# Predictions of a model fitted to DFT (not calculations)

Within ML-HSE06 hybrid DFT, Te2Mo3O12 (space group R-3c) is found to have an estimated band gap of 2.4 eV.
Within ML-HSE06 hybrid DFT, Sc5SiTe4 (space group I4/m) is found to have an estimated band gap of 0.0 eV.
Within ML-HSE06 hybrid DFT, RbK3Pd2Sb2 (space group Amm2) is found to have an estimated band gap of 0.9 eV.
ZnBeP4 (space group P41) was studied in ML-GW (G0W0@r²SCAN), where its estimated band gap equals 2.2 eV.
Within ML-GW (G0W0@HSE06), Nb4Na13O17 (space group P-1) is found to have an estimated band gap of 4.2 eV.
CsPO3 (space group I-4) was studied in ML-HSEsol, where its estimated band gap equals 7.0 eV.
Within ML-HSE06 hybrid DFT, MoCaSrBaO6 (space group F-43m) is found to have an estimated band gap of 3.4 eV.
Co2Te5 (space group C2/c) was studied in ML-HSE06 hybrid DFT, where its estimated band gap equals 0.0 eV.